Surrogate-model predictions for known or invented materials (not calculations):

Within ML-r²SCAN, Sr<sub>3</sub>ScInSb<sub>4</sub> in Cc, no. 9 is found to have a ΔH<sub>f</sub> of -1.01 eV per atom.